1. 1L-MoS2 supported on Pt3Sn(111): ML-r²SCAN+rVV10 with HSE06 band edges (remark: this method failed a lab check) Φ_Bn 0.69 eV
2. amorphous Ta28Te56Se16 (at.%): ML-r²SCAN+rVV10 (remark: a learned potential made the glass) density (d) 7.08 g cm⁻³
3. hexagonal AlN(11-20) grown on cubic Ba2MgWO6(110): ML-r²SCAN+rVV10 (remark: this method failed a lab check) work of separation (WoS) 1.35 J/m2
4. Nb-Al-Fe-Co compound Nb2Al6Fe4Co3 (space group R-3m, No. 166), (01-15) facet: ML-r2SCAN specific surface energy 2.25 J/m2
5. Nb3V3Te4Ir3Se20 (space group Cmcm): ML-r2SCAN plasma frequency 1.01 eV
6. interface of GaSb with Hg0.4375Cd0.5625S0.5625Se0.4375, strained to InP (001): ML-HSE06 with spin–orbit coupling (remark: this method failed a lab check) ΔE_v (GaSb relative to Hg0.4375Cd0.5625S0.5625Se0.4375) 1.43 eV
7. film of hexagonal VP(10-10) on hexagonal InN(11-20): ML-r²SCAN+rVV10 with HSE06 band edges (remark: this method failed a lab check) Φ_Bn -0.84 eV
8. amorphous Si0.65Ta0.35O1.985N0.127: ML-HSE06 (remark: a learned potential made the glass) predicted bandgap with tail states 4.29 eV